These calculated values have been blurred a little, so none is exact

At the approximate HSE06 hybrid DFT level, Si-vacancy-assisted migration of Si-site O in 3C-SiC (F-43m) (neutral, unpaired electrons: 2) (remark: The search reached its limit of time before it had tried every likely hop, so a lower path is likelier than usual; In r2SCAN the search met a form with two or more host atoms on other elements' sites, 4.7 eV under the path's top; The r2SCAN search in 128 sites also met a path whose top is at only about 6.1 eV; If the spin changes on the way, to 0 unpaired electrons, the barrier in r2SCAN could be as low as 4.90 eV, or lower if opposite spins part; If the spin changes on the way, to 0 unpaired electrons, the barrier in HSE06 could be as low as 5.23 eV, or lower if opposite spins part; In r2SCAN, in the smaller cell, this record's own spin lies at only 5.03 eV at the highest saddle of the path with 0 unpaired electrons) shows a migration barrier (in all three dimensions) of 7.24 eV.
At the approximate r2SCAN meta-GGA level, interstitial O diffusion in zinc-blende CdTe (F-43m) (neutral) shows a migration barrier (in all three dimensions) of 0.76 eV.
According to approximate r2SCAN meta-GGA, interstitial Hf diffusion in hexagonal La2O3 (P-3m1) (+4 charge state) has a migration barrier (within the (0 0 1) plane) of 1.43 eV.
At the approximate r2SCAN meta-GGA level, Ti-vacancy-assisted migration of Ti-site Cu in rock-salt TiN (Fm-3m) shows a migration barrier (in all three dimensions) of 3.39 eV.
At the approximate HSE06 hybrid DFT level, Si-vacancy-assisted migration of Si-site B in diamond-cubic Si (Fd-3m) (-1 charge state, unpaired electrons: 2) shows a migration barrier (in all three dimensions) of 2.69 eV.
According to approximate r2SCAN meta-GGA, interstitial W diffusion in ordered crystalline ZnGaInO4 (P2/m) (+6 charge state) (remark: In r2SCAN a form with the displaced host atom further from the guest, or the host further rearranged, lies up to 2.0 eV below the lowest compact form) has a migration barrier (along [0 1 0]) of 1.9 eV.
At the approximate r2SCAN meta-GGA level, F migration by the interstitial mechanism in ZrSiO4 (I41/amd) (zircon-type, charge -1) shows a migration barrier (along [0 0 1]) of 0.23 eV.